formula	symmetry	system	method	median group velocity of heat-carrying phonons [km s⁻¹]
LiInGeO₄	F222	T = 300 K	ML-r²SCAN	2.99
MnP₂O₅	Pbcn	T = 300 K	ML-r2SCAN+U	2.76